Throughout this document, values are a machine-learned model's estimates of what the named functional would produce, not calculations or measurements. Some random noise has been added.

The ML-estimated HSE06 value of the binding energy (positive if they attract) (between neutral defects) for Au at the Mg position neighboring interstitial Cr in MgO (magnesia) (Fm-3m, #225) is 6.1 eV.
The interface segregation energy (lowest-energy interface site minus semiconductor bulk site) for the Ti_i defect at the CuTe (relaxed from COD 1526237)/Si(001) interface (remark: an idealized interface), according to ML-estimated r2SCAN, is -0.48 eV.
The ML-estimated HSE06 functional places the binding energy E$_{b}$ (isolated defects minus complex) for neutral defects for a nearest-neighbor Na$_{\mathrm{Ti}}$–P$_{\mathrm{O}}$ pair in rutile TiO$_{2}$ (P4$_{2}$/mnm) at 5.15 eV.
Modelling a defect pair of a missing Zr atom and Ru replacing Si (v<sub>Zr</sub>–Ru<sub>Si</sub>) in zircon-type ZrSiO<sub>4</sub> with ML-estimated HSE06, one finds that the pair binding energy (neutral pair from neutral constituents, positive if bound) is 3.6 eV.
Entry for a sodium–nickel defect pair (NaSi–NiSi) in zinc-blende Si0.5Ge0.5 (F-43m, an ordered alloy): ML-estimated HSE06 binding energy (positive if they attract) (between neutral defects) = about 0.6 eV.
Entry for an interstitial Zr atom next to Ba replacing Ge (Zr_i–Ba_Ge) in zinc blende SiGe (alloy in an ordered configuration): ML-estimated HSE06 binding energy (positive if they attract) (between neutral defects) = about 3.0 eV.
Q: What is the ML-estimated r2SCAN best-site segregation energy (interface minus semiconductor interior) for an interface between YPd₃ and Si(001) containing the Mo interstitial (remark: an idealized interface)? A: -1.87 eV.
ML-estimated HSE06 puts the pairing energy (positive = bound) for neutral defects for Li_{Ge}–Al_{Ge} in α-Ge at 0.9 eV.
When a nearest-neighbor Te_N–C_i pair in GaN is treated with ML-estimated HSE06, the binding energy (neutral pair from neutral constituents, energy cost of separating the pair) is 1.78 eV.
For a complex of a Co interstitial defect and an Au interstitial defect in boron nitride (BN) (F-43m), we find the ML-estimated HSE06 E_bind for neutral defects (positive if bound) to be 4.2 eV.
Evaluating the E_bind (isolated defects minus complex) for neutral pair from neutral constituents for the C(Si)–Fe(i) pair in zinc-blende SiGe (an ordered alloy) with ML-estimated HSE06 gives 0.4 eV.
